Estimates from a network trained on simulations:

- P [Cmce], interstitial H: ML-DFT-HSE06 (remark: further charges may be stable) (0/+1) thermodynamic transition level above the valence band edge 0.22 eV
- YBa3SbTeS3(10-10) surface [P-3]: ML-r2SCAN+rVV10 E_vac − E_VBM 3.12 eV
- Tl2SiTePdSe2 [P-1]: ML-r2SCAN+rVV10 bulk elastic modulus 24.2 GPa
- a-GeTeSeS (atomic ratio Ge:Te:Se:S = 68:10:6:16): ML-r2SCAN with HSE06's shift (remark: a learned potential made the glass; this method failed a lab check) estimated Tauc gap energy ET 0.42 eV
- La0.5Bi0.5InO3/BaSnO3 on LaScO3(001): an ML model of a dielectric-dependent hybrid with spin–orbit coupling (remark: this method failed a lab check) conduction band discontinuity ΔEc (positive if higher in BaSnO3) -1.96 eV
- Al16Sb3AsP12 [Pm]: ML-DFT-HSE06 electronic dielectric constant 7.86
- Si(110) covered by ScRh3, with segregated W: ML-DFT-r2SCAN interface energy E_int -1.24 J m-2
- Mn12V8C5 [Pmmm]: ML-DFT-r2SCAN bulk elastic modulus 122 GPa
- Ni6RhSi [P4/mmm], (001) surface: ML-DFT-r2SCAN surface energy per unit area 2.33 J m-2
- ordered In0.5Al0.5As [P-4m2], chromium atom occupying an indium lattice site (CrIn): an ML model of the study of a defect (r2SCAN+rVV10, against HSE06's band edges) (remark: further charges may be stable) E_form (mid-gap Fermi level, growth conditions favoring the defect) 1.32 eV
- PbVN3 [P2_1/c], interchange of one V atom and one Pb atom, charge: 0: ML-r2SCAN+U total energy change on exchanging the positions of two nearby atoms 3.02 eV
- Bi6Ca4O13 [I-43m], bismuth-on-calcium antisite defect (BiCa), in the growth that favours it most: ML-r2SCAN with HSE06 band edges (remark: further charges may be stable) midgap formation energy 0.00 eV
- Ce3Bi2La5SbO8Te [P4mm]: ML-DFT-HSE06 formation energy per atom -2.92 eV per atom
- amorphous Si61Al31Y8 oxynitride with 17% N: ML-DFT-HSE06 (remark: a learned potential made the glass) estimated Eg including tail states 4.82 eV
- Pd2Ir4Ti3 [P2_1/m]: ML-DFT-r2SCAN formation energy per atom -0.75 eV per atom
- a-GeAsSbTe (atomic ratio Ge:As:Sb:Te = 15:45:18:22): ML-r2SCAN with HSE06's shift (remark: a learned potential made the glass; this method failed a lab check) estimated Tauc gap energy ET 0.47 eV